Estimates, from a fitted model

Columns: ML-estimated band gap [electronvolts]; ML-estimated enthalpy of formation [eV/atom]; ML-estimated θ_D [K]; ML-estimated total thermal conductivity [W/(cm K)]
Cd4BeS5 is 2.85, -0.83, 251, 0.0318
P0.9Sb1.1LaO4Cl is 3.82, -2.52, 304, 0.0181
Zn5Se2Cl2O8 is 4.41, -1.43, 297, 0.0157
TeS is 1.38, 0.00, 166, 0.0191
Rb2.85K0.15As (#225) is 0.72, -0.44, 139, 0.0050
InAg0.92H0.08W2O8 is 3.13, -1.91, 300, 0.0191
Rb3IrHO4 is 1.24, -1.38, 201, 0.0113
AsSI0.75Br0.25 is 1.98, -0.23, 153, 0.0101